Approximate values from a learned model for real and hypothetical materials:

Crystal & Space group & Case & Method & HSE06-D4 adsorption energy of HCOO [eV] \\
\hline
tetragonal Mg5Ag3 & I4/mmm & (001) facet & an ML model of the study of adsorption in HSE06+D4 (starting from r2SCAN's structures) & -3.1 \\